Within ML-r²SCAN+rVV10 with HSE06 band edges, the Cu3Ge(100) [Pmmn]/BaSe(100) [Fm-3m] interface (remark: this method failed a lab check) is found to have an electron barrier of 0.9 eV. the NbSe2(0001) [P6_3/mmc]/CaCd2P2(0001) [P-3m1] interface was studied in ML-r²SCAN+rVV10 with HSE06 band edges (remark: this method failed a lab check), where its electron barrier equals 1.6 eV.